Approximate values from a learned model for real and hypothetical materials (not first-principles results):

ML-DFT (r2SCAN) run on a-Al2O3/AlOs interface, with 7 interfacial O atoms per nm² (remark: a learned potential made the glass) finished: unrelaxed work of separation = 2.47 J/m²
ML-DFT (r2SCAN) run on Hf3W on amorphous ZrO2 (remark: a learned potential made the glass) finished: unrelaxed work of separation = 4.31 J/m²